Formula  Space group  Method  589 nm birefringence
C16H15Cl2NO2S  P-1  ML-r2SCAN+rVV10 shifted to the HSE06 gap  0.28
CeEr3Hf4O11  P1  ML-r2SCAN shifted to the HSE06 gap  0.38
B3LiO5  Pna21  ML-r2SCAN shifted to the HSE06 gap  0.042
Mg3O12Ta6Tl2  Fd-3m  ML-r2SCAN shifted to the HSE06 gap  0.226
CaF8In2Np  I-4m2  ML-r2SCAN shifted to the HSE06 gap  0.048
CsCoH3CP2O10  P-1  ML-r2SCAN+U+rVV10 shifted to the HSE06 gap  0.065
Br2Cl4TcTl2  C2/m  ML-r2SCAN+rVV10 shifted to the HSE06 gap  0.078
CdO6P2  C2/c  ML-r2SCAN shifted to the HSE06 gap  0.026
CsO4SeTl  I-4  ML-r2SCAN+rVV10 shifted to the HSE06 gap  0.026
CrGa2HgSe6Y  Pnma  ML-r2SCAN shifted to the HSE06 gap  0.31
Tl2SiTeO6  R3  ML-r2SCAN+rVV10 shifted to the HSE06 gap  0.037
C14ClF14Se5Th  P21  ML-r2SCAN+rVV10 shifted to the HSE06 gap  0.51
C6H14F4N2O2Zr  P-1  ML-r2SCAN+rVV10 shifted to the HSE06 gap  0.096
C6LaN9  Cmcm  ML-r2SCAN shifted to the HSE06 gap  0.61
InNSe2  Pmn21  ML-r2SCAN+rVV10 shifted to the HSE06 gap  0.63
F5MoPb  P212121  ML-r2SCAN+U shifted to the HSE06 gap  0.0185
Cs2KMoF6  Fm-3m  ML-r2SCAN+U shifted to the HSE06 gap  0.0026
F12Na5Sn2  C2/m  ML-r2SCAN+U shifted to the HSE06 gap  0.050
Sm3ScH14C13Br11  Immm  ML-r2SCAN+rVV10 shifted to the HSE06 gap  0.169
C7H5O2I  P21  ML-r2SCAN+rVV10 shifted to the HSE06 gap  0.41
GeLi8O12Pu2Si  P4/mbm  ML-r2SCAN shifted to the HSE06 gap  0.059
Li15ScTl2F24  Cccm  ML-r2SCAN shifted to the HSE06 gap  0.0155
O6Pb2SrU  R3  ML-r2SCAN+rVV10 shifted to the HSE06 gap  0.092
Cl5LaPa  C2/c  ML-r2SCAN+rVV10 shifted to the HSE06 gap  0.234